These calculated values have been blurred a little, so none is exact.

Applied to diffusion of the Ca_Al-V_Al complex in θ-Al₂O₃ (charge state -4) (remark: r2SCAN's barrier changed by +0.33 eV from the smaller supercell to the larger, so it may not be converged in the cell's size), approximate r²SCAN gives the highest solute-jump saddle-point energy E_sp as about 1.90 eV.
Within the approximate HSE approximation, the binding energy (neutral defects, positive if bound) for the F–O complex (F_O–O_N) in sinoite (N₂OSi₂) (remark: the host may rearrange around F_O(0)) takes the value 3.36 eV.
The approximate r²SCAN result for the segregation energy from bulk Si₀.₂₅Ge₀.₇₅ of interstitial bromine at the interface of germanium grown on (001)-oriented Si₀.₂₅Ge₀.₇₅ (areal density 0.79 × 10¹⁴ cm⁻²) (remark: the alloy is an ordered stand-in) is about 0.1 eV.
Q: What is the approximate HSE binding energy (neutral defects, positive if bound) for the Si–vacancy complex (Si_Hf–V_O) in ordered Hf₀.₅Zr₀.₅O₂ (#7, compositionally ordered alloy)? A: 0.76 eV.
The approximate HSE value of the impurity energy difference (Al₀.₂₅Ga₀.₇₅N bulk minus GaN bulk) for the B-for-Al or B-for-Ga substitution at the heterointerface of Al₀.₂₅Ga₀.₇₅N on (0001)-oriented GaN (areal density 2.85 × 10¹⁴ cm⁻²) is about -0.09 eV.
Question: For a tin monoxide/WSi₂N₄ van der Waals heterostructure (remark: this method failed a lab check: barrier for holes), what is the valence band offset (WSi₂N₄ relative to SnO) in approximate r2SCAN+rVV10 with HSE06 band edges? Answer: -0.10 eV.
With approximate HSE, the charge-state transition level (2+/1+) under the CBM for the N–vacancy complex (N_O–V_O) in O₄SiZr (#141) (remark: N_O–v_O(+1) has rearranged away from the named sites) is about 5.02 eV.
According to approximate HSE, the charge-state transition level (1+/0) under the CBM for the Al–vacancy complex (Al_Si–V_Si) in diamond cubic Si (#227) equals 1.1 eV.
This section concerns the fluorine interstitial at the interface between In₀.₅Ga₀.₅P and the GaAs(001) substrate (areal density 1.56 × 10¹⁴ cm⁻²), whose segregation energy from bulk In₀.₅Ga₀.₅P in approximate HSE is about -0.3 eV.
Evaluating the upper bound on the 3D migration barrier for diffusion of the Fe_Al-V_Al complex in θ-Al₂O₃ (charge state -3, unpaired electrons: 5) with approximate r²SCAN gives 3.05 eV.
